Values estimated by a neural network for real and hypothetical materials (not calculations):

When a LaCu2 contact to AlGaSb2(001) is calculated with ML-r2SCAN with HSE06 band edges (remark: this method failed a lab check), the Schottky barrier to the conduction band is 0.13 eV.
When the CuO2Pd(100) surface [I41/amd] (from the bulk band edges) is calculated with ML-r2SCAN+U, the ionization energy is 5.36 eV.
We ran ML-r2SCAN meta-GGA on a Mo contact to InP(110) and found that its interface energy per unit area is 0.96 J/m².
We ran ML-r2SCAN+rVV10 on KF(100)/Na2Te(111) (remark: this method failed a lab check) and found that its W_sep is 0.32 J/m².
When O6SnTa2 [P-31m] is calculated with ML-r2SCAN meta-GGA, the static dielectric constant is 59.2.
When MnCrCdCoSn4O12 [I-4m2] is calculated with ML-r2SCAN meta-GGA, the optical permittivity ε_opt is 4.83.
When the CdTe(110)/Ca3BiN(100) heterointerface, lattice match 2 is calculated with ML-r2SCAN+rVV10 with HSE06 band edges, the valence-band edge of CdTe above that of Ca3BiN is -1.58 eV.
When the TiO2(112) [I41/amd]/InP(100) heterointerface is calculated with ML-r2SCAN+rVV10 with HSE06 band edges, the valence-band edge of TiO2 above that of InP is -2.82 eV.
When melt-quenched amorphous GaSiSeS (atomic ratio Ga:Si:Se:S = 11:10:49:30) is calculated with ML-r2SCAN+D3 (remark: a learned potential made the glass), the formation energy E_f is -0.28 eV per atom.
When Co9Ga7Ge14 [Pmma] is calculated with ML-r2SCAN meta-GGA, the average linear thermal expansion coefficient at room temperature is 11.9 ×10⁻⁶ K⁻¹.
We ran ML-r2SCAN+rVV10 on the VP2S6 bilayer (remark: this method failed a lab check) and found that its work of separation W_sep is 0.250 J/m².
We ran ML-HSE06 hybrid DFT on BaInPRu [P4/nmm] and found that its estimated bandgap energy is 0.00 eV.
We ran ML-r2SCAN meta-GGA on RbKMg2I6 [Pbcn] and found that its electron effective mass is 0.35 m_0.
When a-InO1.29N0.14/ML WSe2 is calculated with ML-r2SCAN with hybrid band edges (remark: a learned potential made the glass; this method failed a lab check), the conduction band offset (In1O1.29N0.14 minus WSe2) is -1.50 eV.
When the Ba4CuNi3Zn8(150) surface [Cmcm] is calculated with ML-r2SCAN+rVV10, the electron work function is 2.90 eV.
When Hf3Al2 [R-3m] is calculated with ML-r2SCAN meta-GGA, the intrinsic resistivity at 300 K is 38.9 μΩ cm.